These calculated values have been blurred a little, so none is exact.

Approximate HSE predicts the Eb (neutral defects, positive if bound) for C incorporated on the O sublattice neighboring Ge incorporated on the Ga sublattice (C_O–Ge_Ga) in beta-Ga₂O₃ (C2/m) to be about 1.75 eV.
System: substitutional Bi neighboring substitutional Ga (Bi_Si–Ga_Si) in Si; functional: approximate HSE; Eb (neutral defects, positive if bound): about 2.27 eV.
With exchange and correlation described by approximate HSE, the Eb (neutral defects, positive if bound) for C on N's site next to Fe on Ga's site in wurtzite GaN (P63mc) is 0.7 eV.
With approximate HSE, the Eb (neutral defects, positive if bound) for F incorporated on the O sublattice neighboring Y incorporated on the Zr sublattice (F_O–Y_Zr) in baddeleyite (ZrO₂) is 4.54 eV.
The Eb (neutral defects, positive if bound) that approximate HSE assigns to C incorporated on the O sublattice neighboring Ti incorporated on the Ga sublattice (C_O–Ti_Ga) in β-Ga₂O₃ (C2/m) is about 0.58 eV.
